Machine-learning estimates, not calculations

According to estimated HSE06, a pair made of an interstitial Cu atom and a native O interstitial in ferroelectric orthorhombic hafnium oxide has a binding energy of the complex for Cu(i)^2+ + O(i)^+ → (Cu(i)-O(i))^3+ (energy cost of separating the pair) of 0.04 eV.
At the ML-HSE06 level, a pair made of a substitutional B impurity at the Al site and a substitutional Ga impurity at the Al site in α-alumina shows a binding energy of the complex for B(Al)^+ + Ga(Al)^0 → (B(Al)-Ga(Al))^+ (energy cost of separating the pair) of 0.13 eV.
According to ML-estimated HSE06, a pair made of a substitutional Pd impurity at the C site and an interstitial O atom in 4H-silicon carbide has a binding energy of the complex for neutral pair from neutral constituents (energy cost of separating the pair) of 1.36 eV.
At the estimated HSE06 level, a pair made of a substitutional Al impurity at the Si site and a substitutional Sb impurity at the Si site in α-quartz silica shows a binding energy of the complex for Al(Si)^- + Sb(Si)^+ → (Al(Si)-Sb(Si))^0 (energy cost of separating the pair) of 1.14 eV.
According to estimated HSE06, a pair made of a substitutional Sc impurity at the Ga site and a substitutional Y impurity at the Ga site in wurtzite gallium nitride (space group P63mc) has a binding energy of the complex for p-type limit, E_F = E_v (energy cost of separating the pair) of 0 eV.